Estimates, from a fitted model

# ML-estimated band gap energy [eV]; ML-estimated formation enthalpy [eV/atom]; ML-estimated volume per atom [Å^3]; ML-estimated shear modulus [GPa]
Ag3SBr0.3I0.7 is 1.01 -0.20 23.0 11.0
MgAg2SiS4 (Pmn2_1, #31) is 3.20 -0.8 21.4 17.6
Ba2As2O5 is 3.61 -2.4 18.10 24.5
C11H8N1.94Br0.06 is 1.76 0.12 10.12 6.3
Cs2AgBiCl5.8I0.2 is 2.68 -1.5 32.0 9.5
(NH4)2AgGaF6 is 4.69 -1.4 9.22 13.4
Rb3Ho(AsS4)2 is 2.28 -1.1 28.8 9.7
Ba6SrGa6Se16 is 2.46 -1.6 28.9 18.6